| Formula | Space group | System | Theory | Remark | Result |
|---|---|---|---|---|---|
| monoclinic MgLi2F6 | P2/m | - | ML-r²SCAN | - | formation energy per atom -2.70 eV per atom |
| tetragonal TlRbF4 (105) surface | I4_1/amd | from the bulk band edges | ML-r²SCAN | - | ionisation energy 8.56 eV |
| trigonal Bi3SbAs2 | P3m1 | - | ML-rev-vdW-DF2 | - | formation energy per atom 0.00 eV per atom |
| Sr2Ac2O5 | Cmce | - | ML-HSE | - | high-frequency dielectric constant ε_∞ 3.89 |
| Ca2GeO4 (010) with a MgS (100) overlayer | - | - | ML-r²SCAN+rVV10 | this method failed a lab check | work of separation per unit area 0.90 J m-2 |
| triclinic Ta7ZrRb25O32 | P1 | - | ML-r²SCAN | - | bulk elastic modulus 28.9 GPa |
| HfSi2N3 | P63/mmc | (10-18) surface | ML-r²SCAN | - | WF 3.96 eV |
| monoclinic Au5BO4 | P2_1/c | - | ML-GGA-PBEsol | - | ρ(300 K) 29.0 μΩ·cm |
| non-crystalline Nb0.72Ti0.16Ta0.12O2.42 | - | - | ML-r²SCAN+rVV10 | a learned potential made the glass | density ρ 4.56 g cm⁻³ |
| orthorhombic Gd2SrO4 (001) surface | Pnma | from the bulk band edges | ML-HSE | - | ionisation energy 6.20 eV |
| CdTe (110) covered by VPt3 | - | - | ML-r²SCAN with HSE06 band edges | this method failed a lab check | barrier height Φ_Bn 0.13 eV |
| Mo3La/amorphous ZrO2 stack | - | - | ML-r²SCAN | a learned potential made the glass; this method failed a lab check | effective work function 3.59 eV |
| In0.75Ga0.25As0.5625P0.4375/Al0.25Ga0.75As0.125Sb0.875, pseudomorphic on GaSb(110) | - | - | ML-HSE06 with spin–orbit coupling | this method failed a lab check | valence band step from Al0.25Ga0.75As0.125Sb0.875 to In0.75Ga0.25As0.5625P0.4375 -0.48 eV |
| Y (0001)/rutile-type ZnF2 (100) interface | - | - | ML-r²SCAN+rVV10 with HSE06 band edges | - | barrier height Φ_Bn 0.70 eV |
| monoclinic InKSb4 | Cc | - | ML-r²SCAN | without LO-TO splitting | top zone-centre optical mode 192 cm^-1 |
| hexagonal AlN | P6_3mc | Ti atom occupying an Al lattice site | ML-DD-RSH-CAM | further charges may be stable | (−/0) level relative to the valence band maximum 5.61 eV |
| orthorhombic Ga4GdBa (011) surface | Imm2 | - | ML-RPBE | - | E_ads of OH (RPBE) -1.31 eV |
| non-crystalline La0.5Si0.47P0.03O1.76 | - | - | ML-r²SCAN with HSE06's shift | a learned potential made the glass; this method failed a lab check | predicted optical band gap E_g from the Tauc plot 6.24 eV |
| H-terminated diamond (111) covered by NbCr2 | - | - | ML-r²SCAN | - | interfacial energy γ 1.88 J m-2 |
| tetragonal Ni9Mg2La (110) surface | P-4m2 | - | ML-RPBE | - | E_ads of CO (RPBE) -1.99 eV |
| I-42m Cu2HgSiTe4(110) on C2/m Ca3V2O8(100) | - | - | ML-r²SCAN+rVV10 with HSE06 band edges | - | valence band step from Ca3V2O8 to Cu2HgSiTe4 3.39 eV |
| orthorhombic HfLaO2N | Pnma | - | ML-r²SCAN | - | m_e* 0.67 mₑ |
| non-crystalline Ge–Sb–Te (30 at.% Ge, 10 at.% Sb and 60 at.% Te) | - | - | ML-r²SCAN+D3 | a learned potential made the glass | E_form 0.04 eV per atom |
| hexagonal BeHfGe | P6_3/mmc | - | ML-r²SCAN | - | bulk elastic modulus 144 GPa |
| non-crystalline In0.45Sn0.39Si0.16O1.78 | - | - | ML-r²SCAN | a learned potential made the glass | static dielectric constant ε_0 13.6 |
| tetragonal Ra3SiO5 (112) surface | I4/mcm | from the bulk band edges | ML-r²SCAN | - | ionisation energy 2.41 eV |
| In0.0625Al0.125Ga0.8125As0.3125P0.6875/AlAs1−xPx (x = 0.5), pseudomorphic on Al0.125Ga0.875P(001) | - | - | ML-HSE06 with spin–orbit coupling | this method failed a lab check | valence band step from AlAs0.5P0.5 to In0.0625Al0.125Ga0.8125As0.3125P0.6875 0.42 eV |
| rhombohedral InPd2RhSc4 (12-32) surface | R-3m | - | ML-r²SCAN | - | surface energy per unit area 1.41 J m-2 |
| Pb (001)/lithium niobate-type LiTaO3 (10−10) interface | - | - | ML-r²SCAN+rVV10 with HSE06 band edges | - | barrier height Φ_Bn 1.11 eV |
| Sn (100)/CuAl2-type Ta2Si (101) interface | - | - | ML-r²SCAN+rVV10 | this method failed a lab check | interface separation energy 2.52 J m-2 |
| tetragonal NbHfC2 | I4_1/amd | - | ML-r²SCAN | - | bulk elastic modulus 283 GPa |
| AgInS2 | Cm | (021) surface, from the bulk band edges | ML-r²SCAN+rVV10 | - | ionisation energy 5.67 eV |